Machine-learning estimates for possibly hypothetical materials (not simulated directly):

* 1L MoTe2 supported on AuIn2 (111): ML-r2SCAN+rVV10 work per unit area to rigidly separate the interface 0.46 J/m²
* 1L SnSe supported on NbSe2: ML-r2SCAN+rVV10 work per unit area to rigidly separate the interface 0.44 J/m²
* 1L InSe supported on Cu (100): ML-r2SCAN+rVV10 work per unit area to rigidly separate the interface 0.85 J/m²
* 1L BiOBr supported on TaS2: ML-r2SCAN+rVV10 work per unit area to rigidly separate the interface 0.23 J/m²
* monolayer MoS2 on Ru(10-11): ML-r2SCAN+rVV10 work per unit area to rigidly separate the interface 1.86 J/m²
* 1L BiOI supported on VTe2: ML-r2SCAN+rVV10 work per unit area to rigidly separate the interface 0.23 J/m²
* 1L Bi2Te3 supported on RuAl (110): ML-r2SCAN+rVV10 work per unit area to rigidly separate the interface 2.33 J/m²
* 1L WSSe (S side down) supported on Mg (10-10): ML-r2SCAN+rVV10 work per unit area to rigidly separate the interface 0.56 J/m²